# Neural-network predictions for real and hypothetical materials

ML-HSE06 hybrid DFT predicts that BaSn3Te4 (P21/m) has an estimated band gap of 1.0 eV.